Estimates, from a fitted model

# ML-estimated direct energy gap [electronvolts]; ML-estimated Young's modulus E [GPa]; ML-estimated incompressibility [GPa]; ML-estimated dielectric constant
AgCu₂TaTe₄, 1.77 41.6 29.9 8.9
Eu₃Si₂Tl₂Se₈, 1.84 38.4 30.4 13.5
GaGeTe₃, 1.15 41.0 35.1 17.6
LaNdS₃, 1.91 87 76 20.6
HgF₄Si₃Br₂N, 4.91 17.0 12.5 8.0
Ba₂K₅S₁₂Sb₃, 2.95 26.3 19.2 10.3
Mn₄OS₃, 2.51 65 64 12.4
Si₃P₃Rh, 1.79 209 128 18.4
Cu₀.₆₇Ag₀.₃₃In₅S₈, 1.69 61 66 12.7
SrMg₂As₂, 2.29 89 48.6 12.9
Pb₀.₅Sr₀.₅Eu₀.₉₉₅Mn₀.₀₀₅O₃, 2.17 142 132 19.5
Fe2BaS4, 1.42 41.9 32.6 15.3
(CH₃OH₃)₃Sb₂I₉, 2.53 12.8 10.1 6.3
Y₁.₉₆Sc₀.₀₄Zn₂GeO₇, 5.15 150 145 12.5
NiO₄Tb₂, 3.38 189 154 21.1
C₃N, 2.95 84 40.2 4.23